Estimates for ideal, clean interfaces

formula; functional; remark; result
Ibam SiSe2(010) on I-42m Cu2ZnSiTe4(001); estimated r²SCAN+rVV10; -; separation work 0.45 J/m2
Au (001) deposited on monazite-structured LaPO4 (010); estimated r²SCAN+rVV10; this method failed a lab check: a work of adhesion's change between two substrates; ideal work of separation (W_sep) 0.55 J/m2